At the ML-r²SCAN with HSE06 band edges level, H at the P position in Rb4CaPu3P3O18 (P-1) (in the growth regime where the defect forms most readily) (remark: further charges may be stable) shows a formation energy with Fermi level in mid gap of 2.6 eV.
At the ML-r²SCAN+rVV10 with HSE06 band edges level, a Se monovacancy in YLaSe3 (P2_1/m) (in the growth regime where the defect forms most readily) (remark: further charges may be stable) shows a formation energy with Fermi level in mid gap of -0.3 eV.
According to ML-r²SCAN+rVV10 with HSE06 band edges, a F monovacancy in S2O3F2 (P-1) (in the growth regime where the defect forms most readily) (remark: further charges may be stable) has a formation energy with Fermi level in mid gap of 1.0 eV.
At the ML model of the study of a defect (r²SCAN, against HSE06's band edges) level, Tc on In's site in InGa3N4 (Cm) (remark: further charges may be stable) shows a defect's formation energy in mid-gap, under the growth that favours it of 0.7 eV.
At the ML model of the study of a defect (r²SCAN+rVV10, against HSE06's band edges) level, a H interstitial defect in Sc2Se3 (scandium sesquiselenide) (Fddd) (remark: further charges may be stable) shows a defect's formation energy in mid-gap, under the growth that favours it of 1.4 eV.
According to an ML model of the study of a defect (r²SCAN+rVV10, against HSE06's band edges), V on Cd's site in Cd2ZnTe3 (Cc) (remark: further charges may be stable) has a defect's formation energy in mid-gap, under the growth that favours it of 1.2 eV.
At the ML-r²SCAN with HSE06 band edges level, a substitutional Ga atom in Ge (germanium) (Fd-3m) (in the growth regime where the defect forms most readily) (remark: further charges may be stable) shows a formation energy with Fermi level in mid gap of 0.0 eV.
According to ML-r²SCAN with HSE06 band edges, K on the O site in K6OSe2 (Cmce) (in the growth regime where the defect forms most readily) (remark: further charges may be stable) has a formation energy with Fermi level in mid gap of 1.1 eV.